Machine-learning estimates, not calculations

* tetragonal MnPt(101) on cubic SrTe(100): estimated r²SCAN+rVV10 (remark: this method failed a lab check: work of separation) work of separation 1.12 J/m²
* Fm-3m Cu(100) on P-3m1 Ta2C(10-10): estimated r²SCAN+rVV10 work of separation 4.39 J/m²
* Fm-3m NaCl(110) on F-43m CuBr(110): estimated r²SCAN+rVV10 work of separation 0.5 J/m²
* Pnma CoB(001) on R-3c ScBO3(10-11): estimated r²SCAN+rVV10 (remark: this method failed a lab check: work of separation) work of separation 1.07 J/m²
* tetragonal Ir3Si(110) on orthorhombic BaCO3(101): estimated r²SCAN+rVV10 (remark: this method failed a lab check: work of separation) work of separation 1.33 J/m²
* tetragonal TaRu(110) on monoclinic Ba3P14(010): estimated r²SCAN+rVV10 (remark: this method failed a lab check: work of separation) work of separation 2.7 J/m²
* Cr(110)/BeO(11−20) interface: estimated r²SCAN+rVV10 (remark: this method failed a lab check: a work of adhesion's change between two substrates) work of separation 1.2 J/m²
* cubic CoSi(110) on cubic ZnSe2(110): estimated r²SCAN+rVV10 (remark: this method failed a lab check: work of separation) work of separation 1.28 J/m²